Estimates, from a fitted model

Each compound, then its ML-estimated band gap energy [electronvolts]
Pb<sub>2</sub>RbCl<sub>5</sub>, 4.35
Li<sub>6</sub>K<sub>2</sub>SiSb<sub>2</sub>S<sub>9</sub>, 2.73
TiKCI<sub>4</sub>Br<sub>4</sub>, 1.59
Si0.9O0.1, 1.02
Sn<sub>2</sub>GeSe<sub>4</sub>, 1.16
BeH<sub>2</sub>GeO<sub>4</sub>, 5.99
Pb<sub>0.8</sub>Sr<sub>0.2</sub>Se, 0.69
P3121 GeNa2S4Zn, 3.16